Estimates, from a fitted model

For each compound: ML-estimated band-gap energy [eV]; ML-estimated Young modulus [GPa]
CsIn₀.₀₃Bi₂.₉₇S₅ = 1.1 39.7
K2BiAgCl6 = 2.7 21.2
GaInTe₃ (Cc) = 1.1 37.4
YbSiBiO₅ = 3.7 155
NaPSe2 = 2.1 28.5
BaMnGa₂S₅ = 2.8 59
Sn₀.₉₅In₀.₀₃₆Cs₀.₀₀₄Ga₀.₀₄Te = 0.31 52
Bi2MnI2O11 = 2.1 93